Estimates, from a fitted model

compound | ML-estimated band gap [electron-volts]
Ba$_2$Mg$_4$In$_2$Se$_9$ = 2.51
B$_{4.222}$N$_{0.01}$C$_{0.99}$ = 1.66
Sn$_{0.74}$Ca$_{0.26}$Te = 0.49
NaFe0.04Al0.96Ge2O6 = 4.44
Cd$_{0.97}$Hg$_{0.03}$As$_2$ = 1.00
RbYPtTe3 = 0.84
B$_2$CoO$_6$Ru = 1.92
Cs2Na4TmSb3F24 = 5.92